# Values estimated by a neural network for known or invented materials (not calculations)

According to ML-r2SCAN, the (001) face of monoclinic HoAgC2O6 in C2/c, No. 15 has an energy of occupied surface states above the valence band maximum of 0.19 eV.

At the ML-r2SCAN level, the (010) face of triclinic CdZnMgS3 in P-1, No. 2 shows an energy of occupied surface states above the valence band maximum of 0.17 eV.